Estimated by a model fitted to DFT

With ML-predicted r²SCAN+rVV10, we obtain for orthorhombic ScGe (010)/hexagonal NdGa₂ (101̄1) a work of separation of 1.87 J/m².

Calculations on tetragonal MnIr (101)/α-Ti₃AlC₂ (0001) with ML-predicted r²SCAN+rVV10 yield a work of separation of 4.72 J/m².

Calculations on face-centered cubic Pd (111)/cubic ZrMo₂ (100) with ML-predicted r²SCAN+rVV10 yield a work of separation of 5 J/m².

Calculations on rhombohedral SmSI (0001)/tetragonal La₂O₂Te (103) with ML-predicted r²SCAN+rVV10 yield a work of separation of 0.37 J/m².

Calculations on orthorhombic BiInO₃ (010)/cubic InP (110) with ML-predicted r²SCAN+rVV10 yield a work of separation of 1.35 J/m².

Calculations on R-3m Pt2Te3(0001) on I4/mcm Hf2Si(211) with ML-predicted r²SCAN+rVV10 yield a work of separation of 1.63 J/m².

Calculations on B2 NdCd (100)/tetragonal TiAl (001) with ML-predicted r²SCAN+rVV10 yield a work of separation of 2.8 J/m².

Calculations on orthorhombic NiGe (101)/body-centered tetragonal Pa (110) with ML-predicted r²SCAN+rVV10 yield a work of separation of 3.62 J/m².

Calculations on Fm-3m LaH2(110) on P63/mcm Hf5Si3(10-11) with ML-predicted r²SCAN+rVV10 yield a work of separation of 1.81 J/m².

Calculations on CuAu-type NbIr (100)/orthorhombic CaSnO₃ (001) with ML-predicted r²SCAN+rVV10 (remark: this method failed a lab check: work of separation) yield a work of separation of 3.67 J/m².

With ML-predicted r²SCAN+rVV10, we obtain for Pbcn Mo2C(010) on Pm-3m PdCu3(111) a work of separation of 3.79 J/m².

With ML-predicted r²SCAN+rVV10, we obtain for hexagonal WC (101̄1)/orthorhombic YGe (001) a work of separation of 2.77 J/m².

With ML-predicted r²SCAN+rVV10, we obtain for Fd-3m Lu2Ti2O7(100) on P63mc BeO(11-20) a work of separation of 0.97 J/m².

With ML-predicted r²SCAN+rVV10, we obtain for Im-3m Na(111) on R-3m B6P(01-12) (remark: this method failed a lab check: work of separation) a work of separation of 1.2 J/m².

Calculations on hexagonal ZrNi₃ (0001)/cubic PrB₆ (111) with ML-predicted r²SCAN+rVV10 yield a work of separation of 2.79 J/m².

Calculations on Pm-3m Ti3AlC(100) on Fm-3m KCl(100) with ML-predicted r²SCAN+rVV10 (remark: this method failed a lab check: work of separation) yield a work of separation of 0.42 J/m².

Calculations on hexagonal Ta₅N₆ (0001)/hexagonal Ti₂AlC (0001) with ML-predicted r²SCAN+rVV10 yield a work of separation of 2.63 J/m².

With ML-predicted r²SCAN+rVV10, we obtain for P63/mcm Sc5Ge3(10-10) on P63/mmc Cr2AlC(0001) a work of separation of 4.02 J/m².

Calculations on Pnma ScAlO3(001) on Fm-3m Na2Te(110) with ML-predicted r²SCAN+rVV10 yield a work of separation of 0.91 J/m².

Calculations on orthorhombic Ir₃Si₄ (100)/tetragonal WSi₂ (001) with ML-predicted r²SCAN+rVV10 yield a work of separation of 3.29 J/m².

With ML-predicted r²SCAN+rVV10, we obtain for hexagonal Zr (101̄1)/body-centered cubic Na (110) a work of separation of 1.23 J/m².

With ML-predicted r²SCAN+rVV10, we obtain for body-centered cubic Nb (100)/orthorhombic NdBO₃ (101) (remark: this method failed a lab check: work of separation) a work of separation of 1.32 J/m².

With ML-predicted r²SCAN+rVV10, we obtain for P63/mmc Pt2Si3(0001) on P63mc MoN(11-20) a work of separation of 3.2 J/m².

With ML-predicted r²SCAN+rVV10, we obtain for hexagonal NiSb (101̄0)/tetragonal Co₂B (101) a work of separation of 2.15 J/m².

With ML-predicted r²SCAN+rVV10, we obtain for C2/c Cu6Sn5(001) on P63/mmc Li3P(0001) (remark: this method failed a lab check: work of separation) a work of separation of 1.22 J/m².

With ML-predicted r²SCAN+rVV10, we obtain for L12 VRh₃ (110)/orthorhombic RuSb₂ (110) (remark: this method failed a lab check: work of separation) a work of separation of 3.01 J/m².

Calculations on hexagonal LaZn₅ (0001)/B2 NdCd (110) with ML-predicted r²SCAN+rVV10 yield a work of separation of 2.27 J/m².

With ML-predicted r²SCAN+rVV10, we obtain for cubic LaPd₃ (110)/orthorhombic Fe₃Al₂Si₄ (010) a work of separation of 3.73 J/m².

Calculations on hexagonal CuS (0001)/cubic AlP (111)A with ML-predicted r²SCAN+rVV10 (remark: this method failed a lab check: work of separation) yield a work of separation of 1.32 J/m².

Calculations on monoclinic Ir₄Si₅ (001)/hexagonal Nb₂AlC (0001) with ML-predicted r²SCAN+rVV10 yield a work of separation of 4.48 J/m².

Calculations on cubic ThN (100)/monoclinic TaAs₂ (201̄) with ML-predicted r²SCAN+rVV10 yield a work of separation of 2.37 J/m².

With ML-predicted r²SCAN+rVV10, we obtain for cubic CoAl (110)/rhombohedral RbYS₂ (0001) (remark: this method failed a lab check: work of separation) a work of separation of 0.31 J/m².